Estimated by a model fitted to DFT

1. SiC (space group F4̄3m, cubic), vacancy-mediated sodium diffusion on the silicon sublattice, 3C, q = +1: surrogate DFT-r2SCAN migration barrier 5.45 eV